yttrium hydroxysulfate (P21/c) was studied in ML-r²SCAN, where its bulk modulus equals 83 GPa.

Y3Tl3Zn2SiS8 (R3) was studied in ML-r²SCAN, where its formation energy equals -1.33 eV/atom.